Properties predicted by machine learning for materials that may not exist (not first-principles results).

Nb2 Se6 V1 (C2/m) / ML-r2SCAN+rVV10 / G: 22.5 GPa
Cu1 O5 Y3 (P-1) / ML-PBEsol / G: 43.9 GPa